These notes report only estimates from a machine-learned model of what the named methods would give, not calculations or measurements. Some random noise has been added.

With exchange and correlation described by surrogate HSE06, the pair dissociation energy (energy needed to split the neutral pair into isolated neutral defects) for the Ni_Si substitutional defect with one P atom in place of a host Si atom as its nearest neighbour in silicon is about 1.8 eV.
The entry for the W_Ge substitutional defect and an extra vanadium atom between lattice sites side by side in SiGe records the surrogate HSE06 neutral complex binding energy as about 2.2 eV.
Using surrogate HSE06, we find that the pairing energy (isolated neutral defects minus neutral pair, positive if bound) for the Hf interstitial and one Zn atom in an interstitial position side by side in SiGe (F-43m) is about 0.8 eV.
Using surrogate HSE06, we find that the defect-defect binding energy for the first-neighbour pair formed by a single Zn interstitial and Ru occupying one Ge site in Ge (Fd-3m) (remark: all defects neutral) is 1.7 eV.
For the defect in Si made by adding the Fe_i defect to a dopant-vacancy complex of composition PV, the interstitial trapping energy (energy before capture minus energy after, neutral charge states throughout) expected from surrogate HSE06 is about 3.6 eV.
Surrogate HSE06 predicts the total cluster binding energy for a dopant-vacancy complex of composition AsSn3V in silicon (remark: all defects neutral) to be about 4.0 eV.
Note that the surrogate HSE06 interstitial trapping energy for the complex formed when B at an interstitial site joins a single Ge2V defect in Si (remark: all defects neutral) is 7.1 eV.
Using surrogate HSE06, we find that the pair dissociation energy (energy needed to split the neutral pair into isolated neutral defects) for a single Ge atom replacing Si adjacent to Re at a site normally held by Si in silicon is about 0.1 eV.
